Values estimated by a neural network for materials that may not exist (not first-principles results).

ML-r2SCAN meta-GGA gives the HfO2–HfPd interface (remark: a learned potential made the glass; this method failed a lab check) an effective work function of 3.59 eV.